Estimated by a model fitted to DFT

* hexagonal C (0001) with an orthorhombic TiSi (110) overlayer: ML-r2SCAN+rVV10 work of separation 0.53 J/m²
* Pm-3m HoHg(100) on P-4m2 AlGaAs2(001) [zincblende (100)]: ML-r2SCAN+rVV10 (remark: this method failed a lab check: work of separation) work of separation 2.66 J/m²
* L21 Co2MnGe (111) with an antifluorite Ir2P (110) overlayer: ML-r2SCAN+rVV10 work of separation 4.24 J/m²
* Cmcm YGe3(001) on P63/mmc NiAs(10-11): ML-r2SCAN+rVV10 work of separation 2.11 J/m²
* hexagonal Cd (0001) with an orthorhombic CaAg (001) overlayer: ML-r2SCAN+rVV10 work of separation 1.45 J/m²
* cubic CuBr (100) with a bcc Cr (100) overlayer: ML-r2SCAN+rVV10 (remark: this method failed a lab check: work of separation) work of separation 1.53 J/m²
* interface between Pt (111) and B-terminated aluminium diboride-structured ScB2 (11−21): ML-r2SCAN+rVV10 (remark: this method has passed no lab check, and failed one on pairs that react) work of separation 4.99 J/m²
* P21/m HfSe3(001) on Cmc21 Gd3GaO6(110): ML-r2SCAN+rVV10 work of separation 0.58 J/m²
* rhombohedral NaRhO2 (10-14) with an orthorhombic CaAg (010) overlayer: ML-r2SCAN+rVV10 (remark: this method failed a lab check: work of separation) work of separation 1.8 J/m²
* interface between TiN (001) and cuprite-structured Cu2O (111): ML-r2SCAN+rVV10 (remark: this method failed a lab check: a work of adhesion's change between two substrates) work of separation 1.47 J/m²
* Pt3Sn(111) on Nb2O5(100) (B-type pentoxide structure): ML-r2SCAN+rVV10 (remark: this method failed a lab check: a work of adhesion's change between two substrates) work of separation 0.93 J/m²
* I4/mmm Ba2SnO4(001) on Pnma SrHfO3(101): ML-r2SCAN+rVV10 work of separation 2.58 J/m²
* tetragonal VNi3 (112) with a cubic CoSi2 (111) overlayer: ML-r2SCAN+rVV10 work of separation 4.2 J/m²
* rhombohedral Pd20Te7 (11-20) with a δ-Ni2Si (100) overlayer: ML-r2SCAN+rVV10 work of separation 3.03 J/m²
* cubic Pd3Sn (100) with an orthorhombic Hf3AlN (001) overlayer: ML-r2SCAN+rVV10 work of separation 4.57 J/m²
* rock-salt GdSb (100) with a MoSi2-type TaNi2 (112) overlayer: ML-r2SCAN+rVV10 work of separation 2.86 J/m²
* Pm-3m SmRh(100) on P63/mmc Zr2InN(0001): ML-r2SCAN+rVV10 work of separation 4.44 J/m²
* tetragonal Ta2Ni (211) with a cubic LaPt2 (100) overlayer: ML-r2SCAN+rVV10 work of separation 3.71 J/m²
* tetragonal FePd (001) with an orthorhombic TiSi (001) overlayer: ML-r2SCAN+rVV10 work of separation 3.88 J/m²
* tetragonal SrGa4 (112) with a cubic SrHg (100) overlayer: ML-r2SCAN+rVV10 work of separation 1.31 J/m²
* hexagonal Hf5Al3N (10-11) with a hexagonal TaB2 (0001) overlayer: ML-r2SCAN+rVV10 work of separation 4 J/m²
* R-3m RbLaS2(10-14) on P212121 ZnO2H2(010): ML-r2SCAN+rVV10 work of separation 1.03 J/m²
* scheelite-type HfGeO4 (001) with a cubic ZrRu (100) overlayer: ML-r2SCAN+rVV10 (remark: this method failed a lab check: work of separation) work of separation 3.23 J/m²
* Cmcm CaTi2O4(021) on Fm-3m NbN(100): ML-r2SCAN+rVV10 work of separation 2.66 J/m²
* tetragonal CoPt (001) with an antiperovskite Ti3AlC (100) overlayer: ML-r2SCAN+rVV10 work of separation 4.76 J/m²
* Pm-3m TmTl(110) on Im-3m Nb(110): ML-r2SCAN+rVV10 work of separation 2.81 J/m²
* anti-ThCr2Si2-type Gd2BiO2 (001) with an orthorhombic NbB (010) overlayer: ML-r2SCAN+rVV10 work of separation 3.05 J/m²
* cubic GaAs (111)A with a rhombohedral RbDyS2 (0001) overlayer: ML-r2SCAN+rVV10 work of separation 0.3 J/m²
* rhombohedral B (01-12) with a rhombohedral CaCN2 (01-12) overlayer: ML-r2SCAN+rVV10 work of separation 1.67 J/m²
* Immm Na2PtO2(011) on Fddd Sc2S3(001): ML-r2SCAN+rVV10 work of separation 0.98 J/m²
* L10 MnPt (110) with an orthorhombic perovskite SrRuO3 (100) overlayer: ML-r2SCAN+rVV10 work of separation 2.51 J/m²
* cuprite Cu2O (111) with a zircon-type CaCrO4 (110) overlayer: ML-r2SCAN+rVV10 work of separation 1.12 J/m²